Machine-learning estimates, not calculations

At the estimated HSE06 level, the W_{Hf}-Ba_{Hf} complex in monoclinic HfZrO4 [Pc, monoclinic] (ordered alloy) shows a binding energy E_b for Fermi level at the conduction band minimum (isolated defects minus complex) of -0.76 eV. At the ML-estimated HSE06 level, the H_{i}-Ti_{Hf} complex in monoclinic HfO2 [P2_1/c, monoclinic] shows a binding energy E_b for Ti_{Hf}[−] + H_{i}[+] ⇌ (Ti_{Hf}-H_{i})[0] (isolated defects minus complex) of 0.57 eV.